Estimated by a model fitted to DFT

[estimated r2SCAN+rVV10] TlSbTe2(10-14) [R-3m] covered by W(110) [Im-3m] (remark: this method failed a lab check: work of separation): work of separation (WoS) = 2.36 J/m2
[estimated r2SCAN+rVV10] PbTe(110) [Fm-3m] covered by Pt(100) [Fm-3m] (remark: this method failed a lab check: work of separation): work of separation (WoS) = 2.17 J/m2
[estimated r2SCAN+rVV10] ZnO(11-20) [P63mc] covered by ThO2(110) [Fm-3m]: work of separation (WoS) = 1.23 J/m2
[estimated r2SCAN+rVV10] ScAuSn(100) [F-43m] covered by NiMnSb(100) [F-43m] (remark: this method failed a lab check: work of separation): work of separation (WoS) = 2.34 J/m2
[estimated r2SCAN+rVV10] Co(111) [Fm-3m] covered by NbO(100) [Pm-3m]: work of separation (WoS) = 4.44 J/m2
[estimated r2SCAN+rVV10] Pb(001) on a C54-structured TiSi2(010) substrate (remark: this method has passed no lab check, and failed one on pairs that react): interfacial cleavage energy = 1.22 J/m2
[estimated r2SCAN+rVV10] NaBr(100) [Fm-3m] covered by ThP(100) [Fm-3m] (remark: this method failed a lab check: work of separation): work of separation (WoS) = 0.85 J/m2
[estimated r2SCAN+rVV10] Ca2PI(10-14) [R-3m] covered by ThN(111) [Fm-3m] (remark: this method failed a lab check: work of separation): work of separation (WoS) = 0.91 J/m2
[estimated r2SCAN+rVV10] CdGeAs2(101) [I-42d] covered by Co(10-10) [P63/mmc] (remark: this method failed a lab check: work of separation): work of separation (WoS) = 1.85 J/m2
[estimated r2SCAN+rVV10] B6As(01-12) [R-3m] covered by CoSn(20-21) [P6/mmm] (remark: this method failed a lab check: work of separation): work of separation (WoS) = 2.79 J/m2
[estimated r2SCAN+rVV10] Mo(111) [Im-3m] covered by Nb5B6(010) [Cmmm]: work of separation (WoS) = 4.75 J/m2
[estimated r2SCAN+rVV10] Pt2Si3(10-10) [P63/mmc] covered by TiB(101) [Pnma]: work of separation (WoS) = 4.22 J/m2
[estimated r2SCAN+rVV10] SnO2(100) [P42/mnm] covered by KNbO3(010) [Amm2]: work of separation (WoS) = 1.37 J/m2
[estimated r2SCAN+rVV10] BaI2(101) [Pnma] covered by Ge4As2Te7(0001) [R-3m]: work of separation (WoS) = 0.2 J/m2
[estimated r2SCAN+rVV10] P63/mmc GaS(0001) on R-3m RbDyO2(0001): work of separation (WoS) = 0.22 J/m2
[estimated r2SCAN+rVV10] Sr(10-10) [P63/mmc] covered by HfGe2(010) [Cmcm]: work of separation (WoS) = 2.15 J/m2
[estimated r2SCAN+rVV10] MgS(100) [Fm-3m] covered by ZrO2(100) [P42/nmc]: work of separation (WoS) = 0.67 J/m2
[estimated r2SCAN+rVV10] FePt(101) [P4/mmm] covered by ZrSi2(021) [Cmcm]: work of separation (WoS) = 3.32 J/m2
[estimated r2SCAN+rVV10] Re(0001) [P63/mmc] covered by Sc5Ge3(0001) [P63/mcm]: work of separation (WoS) = 3.54 J/m2
[estimated r2SCAN+rVV10] Rh(001) on WB(110) (α-MoB structure) (remark: this method has passed no lab check, and failed one on pairs that react): interfacial cleavage energy = 4.89 J/m2
[estimated r2SCAN+rVV10] LaTe(100) [Fm-3m] covered by CoSi2(111) [Fm-3m]: work of separation (WoS) = 1.84 J/m2
[estimated r2SCAN+rVV10] SrTl(100) [Pm-3m] covered by SrPd2(100) [Fd-3m]: work of separation (WoS) = 2.13 J/m2
[estimated r2SCAN+rVV10] Sn(100) [I41/amd] covered by Zr(10-11) [P63/mmc]: work of separation (WoS) = 3.08 J/m2
[estimated r2SCAN+rVV10] Hf(0001) on Sc2Si2O7(110) (thortveitite structure) (remark: this method failed a lab check: a work of adhesion's change between two substrates): interfacial cleavage energy = 1.56 J/m2
[estimated r2SCAN+rVV10] MnPd(001) [P4/mmm] covered by PdSi(011) [Pnma]: work of separation (WoS) = 3.33 J/m2
[estimated r2SCAN+rVV10] R32 Ni3Se2(10-11) on Fd-3m LiGa(100): work of separation (WoS) = 1.64 J/m2
[estimated r2SCAN+rVV10] La(001) on a Si2N2O(110) substrate (remark: this method failed its lab check): interfacial cleavage energy = 2.53 J/m2
[estimated r2SCAN+rVV10] Pm-3n Nb3Sn(110) on Pm-3m NbRh3(110): work of separation (WoS) = 6.06 J/m2
[estimated r2SCAN+rVV10] VTc(110) [Pm-3m] covered by Zr5Te6(11-20) [P-3m1]: work of separation (WoS) = 2.79 J/m2
[estimated r2SCAN+rVV10] MoP2(111) [Cmc21] covered by NiSi(001) [Pnma]: work of separation (WoS) = 2.7 J/m2
[estimated r2SCAN+rVV10] K2MgH4(001) [I4/mmm] covered by Ca3WO6(001) [P21/c]: work of separation (WoS) = 1.03 J/m2
[estimated r2SCAN+rVV10] Ca(001) on an ε-TaN-structured TaN(10−11) substrate (remark: this method has passed no lab check, and failed one on pairs that react): interfacial cleavage energy = 2.21 J/m2